Estimates for ideal, clean interfaces

| Formula | Theory | Remark | Result |
|---|---|---|---|
| C2221 Y3TaO7(110) on C2/c LuNbO4(22-1) | ML-predicted r2SCAN+rVV10 | - | work of interfacial separation 2.88 J m⁻² |
| silica(101) (I-42d)/yttrium oxyfluoride (0001) junction | ML-predicted r2SCAN+rVV10 | - | work of interfacial separation 1.72 J m⁻² |
| ferroelectric orthorhombic hafnium oxide (100)/Ba2OTe(001) junction | ML-predicted r2SCAN+rVV10 | - | work of interfacial separation 0.86 J m⁻² |
| copper dialuminide (110)/BaMg2P2(0001) junction | ML-predicted r2SCAN+rVV10 | this method failed a lab check: work of separation | work of interfacial separation 1.15 J m⁻² |
| P-3m1 La2O2Se(0001) on P63/mmc Sc2O2S(0001) | ML-predicted r2SCAN+rVV10 | - | work of interfacial separation 0.95 J m⁻² |
| Hf3Si2(111)/calcium iodide (0001) junction | ML-predicted r2SCAN+rVV10 | this method failed a lab check: work of separation | work of interfacial separation 0.31 J m⁻² |
| Ti2AlN(10-10)/Mo2GaC(10-10) junction | ML-predicted r2SCAN+rVV10 | - | work of interfacial separation 4.21 J m⁻² |
| pentaniobium trisilicide (100)/nickel(100) junction | ML-predicted r2SCAN+rVV10 | - | work of interfacial separation 4.9 J m⁻² |
| niobium carbide (100)/DyNiSb(100) junction | ML-predicted r2SCAN+rVV10 | this method failed a lab check: work of separation | work of interfacial separation 2.02 J m⁻² |
| iron(110)/hexagonal carbon(0001) junction | ML-predicted r2SCAN+rVV10 | - | work of interfacial separation 0.81 J m⁻² |
| ruthenium aluminide (110)/RuIn3(101) junction | ML-predicted r2SCAN+rVV10 | this method failed a lab check: work of separation | work of interfacial separation 2.79 J m⁻² |
| molybdenum phosphide (0001)/cadmium diarsenide (100) junction | ML-predicted r2SCAN+rVV10 | this method failed a lab check: work of separation | work of interfacial separation 3.19 J m⁻² |
| cesium lead fluoride (100)/barium iodide (100) junction | ML-predicted r2SCAN+rVV10 | - | work of interfacial separation 0.22 J m⁻² |
| Immm V3B4(001) on P63/mmc Dy(0001) | ML-predicted r2SCAN+rVV10 | - | work of interfacial separation 3.58 J m⁻² |
| Ti3AlN(110)/yttrium disilicate (010) junction | ML-predicted r2SCAN+rVV10 | this method failed a lab check: work of separation | work of interfacial separation 2.68 J m⁻² |
| P4/mmm MnIr(101) on F-43m CdTe(100) | ML-predicted r2SCAN+rVV10 | this method failed a lab check: work of separation | work of interfacial separation 1.59 J m⁻² |
| ditantalum silicide (211)/ruthenium diarsenide (101) junction | ML-predicted r2SCAN+rVV10 | this method failed a lab check: work of separation | work of interfacial separation 3.32 J m⁻² |
| I-42d AgAlS2(110) on Fddd InOF(100) | ML-predicted r2SCAN+rVV10 | - | work of interfacial separation 2.02 J m⁻² |
| P63/mmc C(0001) on R-3m NaInSe2(11-20) | ML-predicted r2SCAN+rVV10 | this method failed a lab check: work of separation | work of interfacial separation 0.23 J m⁻² |
| indium(I) iodide (010)/beryllium sulfide (100) junction | ML-predicted r2SCAN+rVV10 | - | work of interfacial separation 0.79 J m⁻² |
| dirhodium phosphide (100)/praseodymium scandate (001) junction | ML-predicted r2SCAN+rVV10 | this method failed a lab check: work of separation | work of interfacial separation 2.1 J m⁻² |
| beryllium selenide (110)/boron phosphide (110) junction | ML-predicted r2SCAN+rVV10 | - | work of interfacial separation 0.79 J m⁻² |
| calcium(111) coating on molybdenum dioxide (−101) | ML-predicted r2SCAN+rVV10 | this method has passed no lab check, and failed one on pairs that react | work of separation (WoS) 3.02 J m⁻² |
| selenium(10-10)/cesium peroxide (010) junction | ML-predicted r2SCAN+rVV10 | - | work of interfacial separation 0.47 J m⁻² |
| YPt2(111)/palladium(110) junction | ML-predicted r2SCAN+rVV10 | - | work of interfacial separation 4.35 J m⁻² |
| Ta3AlC2(0001)/niobium diarsenide (10-1) junction | ML-predicted r2SCAN+rVV10 | - | work of interfacial separation 3.15 J m⁻² |
| Pm-3m NbIr3(100) on Pm-3m PbTiO3(100) | ML-predicted r2SCAN+rVV10 | this method failed a lab check: work of separation | work of interfacial separation 3.39 J m⁻² |
| P63/mmc Tc(10-10) on P-3m1 HfS2(0001) | ML-predicted r2SCAN+rVV10 | this method failed a lab check: work of separation | work of interfacial separation 1.62 J m⁻² |
| cadmium chloride (0001)/xenon(111) junction | ML-predicted r2SCAN+rVV10 | - | work of interfacial separation 0.11 J m⁻² |
| potassium(110) coating on calcium fluoride (111) | ML-predicted r2SCAN+rVV10 | this method failed a lab check: a work of adhesion's change between two substrates | work of separation (WoS) 0.32 J m⁻² |
| magnesium(0001)/NaScO2(10-14) junction | ML-predicted r2SCAN+rVV10 | this method failed a lab check: work of separation | work of interfacial separation 0.43 J m⁻² |
| lead(111) coating on lanthanum oxyorthosilicate (−101) | ML-predicted r2SCAN+rVV10 | this method failed a lab check: a work of adhesion's change between two substrates | work of separation (WoS) 0.48 J m⁻² |